{"formula": "GaSiS", "sg": "P-3m1", "case": "neutral S vacancy, S-rich", "xc": "ML-r²SCAN+rVV10", "defect formation energy [eV]": 3.57}
{"formula": "molybdic anhydride (MoO3)", "sg": "No. 11", "case": "Nb incorporated on the Mo sublattice", "xc": "ML-HSE06 hybrid DFT", "remark": "further charges may be stable", "E(0/-) - E_VBM [eV]": 1.53}
{"formula": "α-Pt2Si (112)/monoclinic PbTi3O7 (001) interface, coincidence cell 2", "xc": "ML-r²SCAN+rVV10 with HSE06 band edges", "remark": "this method failed a lab check", "ΦBn [eV]": 1.19}
{"formula": "GeW2AsSe4", "sg": "No. 174", "case": "(0001) surface", "xc": "ML-r2SCAN meta-GGA", "surface energy [J m⁻²]": 0.06}
{"formula": "Ta4NiTe4", "sg": "No. 55", "xc": "ML-HSE06 hybrid DFT", "predicted band gap [eV]": 0.00}
{"formula": "film of Ni2B on Si (110)", "xc": "ML-r2SCAN meta-GGA", "areal energy density of the interface [J m⁻²]": 0.29}
{"formula": "Ni2CuGaZn2", "sg": "P-3m1", "case": "neutral Cu vacancy, Cu-rich", "xc": "ML-r2SCAN meta-GGA", "defect formation energy [eV]": 0.30}
{"formula": "TaNi2 on c-BN(001)", "xc": "ML-r²SCAN with HSE06 band edges", "remark": "this method failed a lab check", "ΦBn [eV]": 3.30}